compound	space group	theory	result
GeTa2O7	Cc	ML-HSE06	ε_inf 4.10
MgTiSe3 (magnesium titanium selenide)	R3c	ML-HSE06	ε_inf 11.8
Rb4Sb2S5	Cm	ML-r²SCAN	optical dielectric constant calculated with r2SCAN 3.91
C12H17NS2	P21	ML-r²SCAN	optical dielectric constant calculated with r2SCAN 2.88
HLi2PO4	P-42_1c	ML-r²SCAN	ε_inf 2.33
ZnFeInO4 (zinc iron indium oxide)	P2_1/m	ML-r2SCAN+U and HSE06	ε_inf 4.23
Mg4ZnS5 (magnesium zinc sulfide)	R3m	ML-r²SCAN	optical dielectric constant calculated with r2SCAN 4.07
Lu2Mn2O5 (lutetium manganese oxide)	P-3m1	ML-HSE06	ε_inf 3.97